Machine-learning estimates, not calculations

Formula & Method & Remark & Work of separation W$_{sep}$ [J/m^2] \\
\hline
I4/mmm Ba2ZrO4(001) on R-3m KBiS2(10-14) & ML-r2SCAN+rVV10 & - & 0.89 \\
hexagonal WC(10$\bar{1}$1) on top of hexagonal LaCu$_{2}$(10$\bar{1}$1) & ML-r2SCAN+rVV10 & - & 3.07 \\
cubic PdCu$_{3}$(110) on top of tetragonal K$_{2}$MgH$_{4}$(001) & ML-r2SCAN+rVV10 & this method failed a lab check: work of separation & 0.91 \\
orthorhombic NiGe(011) on top of orthorhombic Ca$_{2}$SiO$_{4}$(110) & ML-r2SCAN+rVV10 & this method failed a lab check: work of separation & 0.76 \\
orthorhombic InSbS$_{3}$(001) on top of trigonal HfSe$_{2}$(0001) & ML-r2SCAN+rVV10 & - & 0.18 \\
hexagonal ScB$_{2}$(10$\bar{1}$1) on top of fcc Cu(100) & ML-r2SCAN+rVV10 & - & 3.1 \\
orthorhombic Zr$_{3}$AlN(001) on top of hexagonal AuSn(0001) & ML-r2SCAN+rVV10 & - & 2.96 \\
P63/mmc Tm(0001) on I41/amd WB(001) & ML-r2SCAN+rVV10 & - & 3.96 \\
cubic NaBr(110) on top of ferroelectric orthorhombic ZrO$_{2}$(110) & ML-r2SCAN+rVV10 & - & 0.81 \\
cubic YIr$_{2}$(111) on top of cubic LiBr(100) & ML-r2SCAN+rVV10 & this method failed a lab check: work of separation & 0.86 \\
anti-Ruddlesden-Popper Ca$_{4}$P$_{2}$O(001) on top of fergusonite GdNbO$_{4}$(110) & ML-r2SCAN+rVV10 & - & 1.28 \\
rutile-structured OsO$_{2}$(110) covered by Ga(010) & ML-r2SCAN+rVV10 & this method has passed no lab check, and failed one on pairs that react & 2.39 \\
TiSi$_{2}$(001) (Fddd) on top of hexagonal Na$_{3}$Sb(0001) & ML-r2SCAN+rVV10 & this method failed a lab check: work of separation & 0.61 \\
bcc Cs(110) on top of perovskite NdRhO$_{3}$(100) & ML-r2SCAN+rVV10 & this method failed a lab check: work of separation & 1.54 \\
P-6m2 ZrTe(10-11) on Im-3m V(110) & ML-r2SCAN+rVV10 & - & 3.27 \\
rhombohedral Pt$_{3}$Te$_{4}$(0001) on top of rosiaite-type PbSb$_{2}$O$_{6}$(10$\bar{1}$1) & ML-r2SCAN+rVV10 & this method failed a lab check: work of separation & 0.39 \\